Crystal	Symmetry	System	Method	Surface energy [J/m²]
RbHf4N5	P63/mmc	(10-10) surface	ML-r²SCAN	1.41
Al₃Ac(112̄0) surface	P6₃/mmc	-	ML-r²SCAN	1.04
ScRhTe3O12	R-3	(21-31) surface	ML-r²SCAN	1.21
Cr₃O₂(101̄0) surface	R3̄c	-	ML-r²SCAN	1.21
Cu₁₆Si₇Sb₂Te₂₃(010) surface	P1	-	ML-r²SCAN	0.30
Hf3Al3SnC3	P4mm	(111) surface	ML-r²SCAN	1.42
InPt₂Ca₈(112) surface	C2/m	-	ML-r²SCAN	0.60
Ga₂Ni₃Ge(001) surface	Pnma	-	ML-r²SCAN	1.56